Estimates from a network trained on simulations (not simulated directly):

compound	symmetry	method	remark	result
Sr3Y2Si3	Cmce	ML-DFT (PBEsol)	-	ρ(300 K) 131 micro-ohm cm
cubic Sc3InN(111) deposited on tetragonal TeO2(100)	-	ML-r²SCAN+rVV10	this method failed a lab check	work of separation 4.7 J m⁻²